At the ML-r2SCAN+rVV10 level, I4/mmm WSi2(001) on Pm-3m Sr3SnO(100) shows a contact potential of 1.60 eV.
According to ML-r2SCAN+rVV10, the Li(110) (Im$\bar{3}$m)/YPd$_3$(100) (Pm$\bar{3}$m) interface has a contact potential of -1.55 eV.
At the ML-r2SCAN+rVV10 level, Pm-3m HfRu(100) on Fm-3m VN(100) shows a contact potential of 0.38 eV.
According to ML-r2SCAN+rVV10, the V$_3$B$_4$(001) (Immm)/Hf$_5$Te$_4$(110) (I4/m) interface has a contact potential of 0.64 eV.
According to ML-r2SCAN+rVV10, the TiSi(110) (Pnma)/Mg(0001) (P6$_3$/mmc) interface, lattice match 3 has a contact potential of 0.24 eV.
According to ML-r2SCAN+rVV10, the Pt(111) (Fm$\bar{3}$m)/ErAs(100) (Fm$\bar{3}$m) interface has a contact potential of 1.80 eV.
According to ML-r2SCAN+rVV10, Pm-3n V3Ge(100) on Pm-3m BaNbO3(100) has a contact potential of 1.34 eV.
At the ML-r2SCAN+rVV10 level, Fm-3m HfC(100) on P213 PtAl(100) shows a contact potential of -0.39 eV.
According to ML-r2SCAN+rVV10, the YSi$_2$(001) (I4$_1$/amd)/Mo(100) (Im$\bar{3}$m) interface, lattice match 4 has a contact potential of 0.58 eV.
According to ML-r2SCAN+rVV10, the Na(110) (Im$\bar{3}$m)/FeCo(110) (Pm$\bar{3}$m) interface has a contact potential of -2.08 eV.
According to ML-r2SCAN+rVV10, the CoSn$_2$(101) (I4/mcm)/TaN(100) (Fm$\bar{3}$m) interface has a contact potential of 1.32 eV.
At the ML-r2SCAN+rVV10 level, the Pt$_2$B(0001) (P6$_3$/mmc)/Pd$_4$Se(001) (P$\bar{4}$2$_1$c) interface shows a contact potential of 0.67 eV.
According to ML-r2SCAN+rVV10, the TaNi$_2$(001) (I4/mmm)/HfMo$_2$(100) (Fd$\bar{3}$m) interface has a contact potential of 1.33 eV.
At the ML-r2SCAN+rVV10 level, the Cr$_3$C$_2$(001) (Pnma)/NiAs(10$\bar{1}$1) (P6$_3$/mmc) interface shows a contact potential of -0.01 eV.
At the ML-r2SCAN+rVV10 level, P63/mmc Ti(10-11) on P63/mmc Nb2GaC(0001) shows a contact potential of -0.71 eV.
At the ML-r2SCAN+rVV10 level, the W$_2$C(111) (Pbcn)/WB(001) (I4$_1$/amd) interface shows a contact potential of -0.30 eV.
According to ML-r2SCAN+rVV10, I4/mcm FeSn2(110) on P6/mmm BaAg5(0001) has a contact potential of 0.46 eV.
According to ML-r2SCAN+rVV10, the PdCoO$_2$(01$\bar{1}$5) (R$\bar{3}$m)/Co$_2$Si(001) (Pnma) interface, lattice match 3 has a contact potential of -0.01 eV.
At the ML-r2SCAN+rVV10 level, P4132 Ta3Al2C(100) on P6/mmm YGa2(10-11) shows a contact potential of 0.10 eV.
At the ML-r2SCAN+rVV10 level, Pm-3m YbIn(100) on Cmcm ZrSi2(021) shows a contact potential of -1.56 eV.
At the ML-r2SCAN+rVV10 level, the Ca(110) (Fm$\bar{3}$m)/MgAu(110) (Pm$\bar{3}$m) interface shows a contact potential of -1.24 eV.
At the ML-r2SCAN+rVV10 level, the Ca(110) (Fm$\bar{3}$m)/Mo(100) (Im$\bar{3}$m) interface, lattice match 3 shows a contact potential of -1.04 eV.
At the ML-r2SCAN+rVV10 level, the SrTl(110) (Pm$\bar{3}$m)/Co$_2$FeGa(100) (Fm$\bar{3}$m) interface, lattice match 2 shows a contact potential of -1.09 eV.
According to ML-r2SCAN+rVV10, the Ti$_5$Al$_2$C$_3$(0001) (R$\bar{3}$m)/YZn(100) (Pm$\bar{3}$m) interface has a contact potential of 0.38 eV.
According to ML-r2SCAN+rVV10, the LiPd(0001) (P$\bar{6}$m2)/Co$_2$Si(001) (Pnma) interface has a contact potential of 0.14 eV.
At the ML-r2SCAN+rVV10 level, R-3 Mo3Te4(01-12) on Fm-3m Cu(111) shows a contact potential of 0.22 eV.
At the ML-r2SCAN+rVV10 level, the ErMg(100) (Pm$\bar{3}$m)/W(111) (Im$\bar{3}$m) interface shows a contact potential of -1.18 eV.
According to ML-r2SCAN+rVV10, the TiAl(001) (P4/mmm)/Sn(101) (I4$_1$/amd) interface has a contact potential of 0.41 eV.
According to ML-r2SCAN+rVV10, the Ta$_2$Ni(110) (I4/mcm)/TaRu(110) (P4/mmm) interface has a contact potential of -0.71 eV.
At the ML-r2SCAN+rVV10 level, the Pd$_7$Se$_4$(110) (P2$_1$2$_1$2)/WSi$_2$(110) (I4/mmm) interface, lattice match 3 shows a contact potential of 0.69 eV.
According to ML-r2SCAN+rVV10, the Mo$_3$Al$_2$C(100) (P4$_1$32)/Cr$_5$B$_3$(112) (I4/mcm) interface has a contact potential of -0.63 eV.
According to ML-r2SCAN+rVV10, the MoTe$_2$(001) (P2$_1$/m)/TiSi$_2$(010) (Fddd) interface has a contact potential of 0.36 eV.